Properties predicted by machine learning (not simulated directly).

When amorphous Nb18.2Sn12.1O69.7 is calculated with ML-r2SCAN+rVV10 (remark: a learned potential made the glass), the elastic modulus is 88 GPa.
When ScNb2O6 in P42/mnm is calculated with ML-r²SCAN (remark: without LO-TO splitting), the highest phonon wavenumber at q = 0 (without LO–TO splitting) is 787 cm-1.
When BaCoAs3Pd3S9 in P1 is calculated with ML-revTPSS, the predicted band gap is 0.41 eV.
We ran ML-r2SCAN+rVV10 on amorphous Zn22Ta10.8B7.2O59.9 (remark: a learned potential made the glass) and found that its elastic modulus is 86 GPa.
We ran ML-r2SCAN+rVV10 with HSE06 band edges on P-3m1 TiTe2(0001) on Fm-3m Rb2O(111), fit 3 (remark: this method failed a lab check) and found that its Schottky barrier to the conduction band is 2.05 eV.
When the interface of β-AlGaO3 with β-(Al0.75In0.25)2O3, coherently strained to (−201)-oriented β-AlIn0.25Ga0.75O3 is calculated with an ML model of a dielectric-dependent hybrid with spin–orbit coupling (remark: this method failed a lab check), the CBO (β-Al1.5In0.5O3 − β-AlGaO3) is 0.16 eV.
When amorphous germanium-antimony-tellurium-selenium (20 at.% Ge, 11 at.% Sb, 49 at.% Te and 20 at.% Se) is calculated with ML-r2SCAN with HSE06's shift (remark: a learned potential made the glass; this method failed a lab check), the predicted E_Tauc is 0.79 eV.
When AgCrPuO6 in P-31c is calculated with ML-r²SCAN, the predicted band gap is 0.00 eV.
We ran ML-r²SCAN on SnTeSe in P21/c and found that its predicted band gap is 1.10 eV.
We ran ML-r²SCAN on LaSn3 on AlP(001) and found that its γ_int is 0.39 J m-2.
When the hexagonal Ti2GaC(0001)/orthorhombic Sr2Ge(001) contact is calculated with ML-r2SCAN+rVV10 with HSE06 band edges (remark: this method failed a lab check), the Schottky barrier to the conduction band is 0.28 eV.
We ran ML-r2SCAN+rVV10 with HSE06 band edges on the cubic ScPd3(110)/cubic RuSe2(100) contact (remark: this method failed a lab check) and found that its Schottky barrier to the conduction band is -0.05 eV.
We ran ML-r²SCAN on CaPuZn4Rh2 in P1 and found that its predicted band gap is 0.00 eV.
When the (010) surface of CuMg2InW4O16 in P2/c is calculated with an ML model of the study of adsorption in HSE06+D4 (starting from r2SCAN's structures), the adsorption energy E_ads of CO calculated using HSE06 with the D4 dispersion correction is -0.89 eV.
We ran ML-r²SCAN on Hf20Ta3BeC24 in P2/m and found that its predicted band gap is 0.00 eV.
We ran ML-r2SCAN+rVV10 on Ra6CdTe7 in R-3 and found that its predicted band gap is 1.88 eV.
We ran ML-r2SCAN with HSE06 band edges on Zn on C's site in SrC2O5 in Pnma (remark: further charges may be stable) and found that its trap level E_t − E_v (1-/0) is 2.76 eV.
We ran ML-r2SCAN+rVV10 on amorphous In63Al22Sn15 oxide (remark: a learned potential made the glass) and found that its elastic modulus is 117 GPa.
When Er4CuS3 in Pm-3m is calculated with ML-r²SCAN, the electrical resistivity at 300 K is 39.1 micro-ohm cm.
We ran ML-r2SCAN with HSE06 band edges on the point defect N_Sc in ordered Ga0.5Sc0.5N in I-42d (remark: further charges may be stable) and found that its trap level E_t − E_v (0/1+) is 1.80 eV.
When the (110) surface plane of LiCa2IBr2AtF in P1 is calculated with ML-r2SCAN+rVV10, the surface energy γ is 0.27 J m-2.
We ran ML-r²SCAN on crystalline W3TiC4 on amorphous Al2O3 with 7 O/nm² between them (remark: a learned potential made the glass; this method failed a lab check) and found that its EWF is 4.71 eV.
We ran ML-r2SCAN with HSE06's shift on amorphous germanium-tellurium-selenium (52 at.% Ge, 26 at.% Te and 22 at.% Se) (remark: a learned potential made the glass; this method failed a lab check) and found that its predicted E_Tauc is 0.48 eV.
When the (120) surface plane of Ba3FeSbO7 in F222 (from the bulk band edges) is calculated with ML-r²SCAN, the ionisation energy is 4.29 eV.